Machine-learning estimates, not calculations

| Compound | Method | Remark | Result |
|---|---|---|---|
| PdSb2(111) [Pa-3]/Mg2Sn(111) [Fm-3m] interface | ML-r2SCAN+rVV10 | this method failed a lab check: work of separation | ideal work of separation (W_sep) 1.8 J/m² |
| P4/mmm CoPt(101) on P42/mnm GeO2(101) | ML-r2SCAN+rVV10 | this method failed a lab check: work of separation | ideal work of separation (W_sep) 1.9 J/m² |
| P42/mnm RuO2(100) on F-43m HfPdSn(110) | ML-r2SCAN+rVV10 | this method failed a lab check: work of separation | ideal work of separation (W_sep) 3.6 J/m² |
| BaAg5(0001) [P6/mmm]/FeNi3(111) [Pm-3m] interface | ML-r2SCAN+rVV10 | - | ideal work of separation (W_sep) 2.5 J/m² |
| Ag(001) on Sc-ended ScB2(11−21) (aluminium diboride structure) | ML-r2SCAN+rVV10 | this method has passed no lab check, and failed one on pairs that react | separation work 1.8 J/m² |
| P63/m Nb3S4(10-10) on P4mm BaTiO3(110) | ML-r2SCAN+rVV10 | this method failed a lab check: work of separation | ideal work of separation (W_sep) 1.4 J/m² |
| SrRuO3(010) [Pnma]/SrNbO3(100) [Pnma] interface | ML-r2SCAN+rVV10 | - | ideal work of separation (W_sep) 3.1 J/m² |
| MoC(10-10) [P-6m2]/Ag2ZnSnS4(103) [I-42m] interface | ML-r2SCAN+rVV10 | this method failed a lab check: work of separation | ideal work of separation (W_sep) 1.6 J/m² |
| SrMg(110) [Pm-3m]/Ca2SnO4(010) [Pbam] interface | ML-r2SCAN+rVV10 | this method failed a lab check: work of separation | ideal work of separation (W_sep) 2.7 J/m² |
| NiB(111) [Cmcm]/NiSb2(110) [Pnnm] interface | ML-r2SCAN+rVV10 | - | ideal work of separation (W_sep) 2.2 J/m² |
| I4/mmm VNi3(101) on Fm-3m NiSi2(110) | ML-r2SCAN+rVV10 | - | ideal work of separation (W_sep) 4.2 J/m² |
| ZnCl2(100) [Pna21]/Sr3As4(010) [Fdd2] interface | ML-r2SCAN+rVV10 | - | ideal work of separation (W_sep) 1.1 J/m² |
| NaLuS2(10-14) [R-3m]/ZnGa2Se4(100) [I-4] interface | ML-r2SCAN+rVV10 | - | ideal work of separation (W_sep) 0.3 J/m² |
| Pnma CsPbBr3(010) on F-43m BN(100) | ML-r2SCAN+rVV10 | - | ideal work of separation (W_sep) 0.5 J/m² |
| Mg2NF(001) [I41/amd]/ZnGa2O4(100) [Fd-3m] interface | ML-r2SCAN+rVV10 | - | ideal work of separation (W_sep) 1.8 J/m² |
| PtGe2(010) [Pnnm]/HoHg(100) [Pm-3m] interface | ML-r2SCAN+rVV10 | - | ideal work of separation (W_sep) 3 J/m² |